Rough figures, taken from calculations and perturbed at random

compound, symmetry, case, method, remark, result
m-hafnium(IV) oxide, -, substitutional Ba on the Hf site next to substitutional S on the O site, approximate HSE, Ba_Hf–S_O(+4) may not be converged, (+4/+2) defect level above the top of the valence band 1.35 eV
beta-gallium sesquioxide, -, substitutional Ca on the Ga site next to substitutional Ti on the Ga site, approximate HSE, at or just beyond a band edge in HSE06, (0/-1) defect level above the top of the valence band 4.22 eV
hexagonal gallium mononitride, -, substitutional Mg on the Ga site next to substitutional Mn on the Ga site, approximate HSE, -, (-1/-2) defect level above the top of the valence band 2.43 eV
alpha-quartz silicon(IV) oxide, P3₂21, substitutional Ge on the Si site next to substitutional Mg on the Si site, approximate HSE, the host may rearrange around Ge_Si–Mg_Si(+2); the host may rearrange around Ge_Si–Mg_Si(+1), (+2/+1) defect level above the top of the valence band 0.93 eV
wurtzite beryllium monoxide, P6₃mc, substitutional B on the Be site next to substitutional B on the Be site, approximate HSE, the host may rearrange around B_Be–B_Be(-4); B_Be–B_Be(-4) may not be converged; B_Be–B_Be(-6) has rearranged away from the named sites; some electrons of B_Be–B_Be(-6) may be the host's own; B_Be–B_Be(-6) may not be converged, (-4/-6) defect level above the top of the valence band 9.31 eV
alpha-Al2O3, R-3c, Cl on O's site next to a vacancy of Al, approximate HSE, Cl_O–v_Al(+3) can rearrange into a lower defect; Cl_O–v_Al(+2) can rearrange into a lower defect; Cl_O–v_Al can rearrange into a lower defect, (+3/+2) defect level above the top of the valence band 0.76 eV
monoclinic zirconium(IV) oxide, -, substitutional Ga on the Zr site next to substitutional Ta on the Zr site, approximate HSE, -, (+1/0) defect level above the top of the valence band 0.55 eV
rhombohedral LaAlO3, R-3c, Hf on Al's site next to N on O's site, approximate HSE, Hf_Al–N_O(+5) is lower with its parts further apart; Hf_Al–N_O(+5) may not be converged; Hf_Al–N_O(+4) has rearranged away from the named sites; Hf_Al–N_O(+4) may not be converged, (+5/+4) defect level above the top of the valence band 0.25 eV
4H-SiC, P63mc, C on Si's site next to interstitial O, approximate HSE, C_Si–O_i(+3) can rearrange into a lower defect; the host may rearrange around C_Si–O_i(+3); C_Si–O_i(+1) can rearrange into a lower defect; C_Si–O_i can rearrange into a lower defect, (+3/+1) defect level above the top of the valence band 0.28 eV
B4 zinc monoxide, -, oxygen divacancy, approximate HSE, -, (+2/0) defect level above the top of the valence band 1.9 eV
monoclinic hafnium zirconate (HfZrO₄), Pc, "substitutional Sc on the Hf site next to substitutional Si on the Hf site, long-range-ordered alloy", approximate HSE, some electrons of Sc_Hf–Si_Hf(-2) may be the host's own, (-1/-2) defect level above the top of the valence band 4.74 eV
h-boron nitride, -, substitutional Be on the B site next to a N vacancy, approximate HSE, -, (-1/-2) defect level above the top of the valence band 5.63 eV
anatase titanium(IV) oxide, I4₁/amd, substitutional Mg on the Ti site next to a H interstitial, approximate HSE, the host may rearrange around Mg_Ti–H_i(+1), (+1/-1) defect level above the top of the valence band 0.89 eV
diamond-cubic germanium, Fd3̄m, substitutional Si atom next to a H interstitial, approximate HSE, -, (+1/-1) defect level above the top of the valence band 0.32 eV
diamond cubic elemental silicon, Fd3̄m, substitutional C atom next to a substitutional Zn atom, approximate HSE, -, (-1/-2) defect level above the top of the valence band 0.22 eV
quartz-type germanium(IV) oxide, -, substitutional Y on the Ge site next to an O vacancy, approximate HSE, the host may rearrange around Y_Ge–v_O(-1), (+1/-1) defect level above the top of the valence band 3.69 eV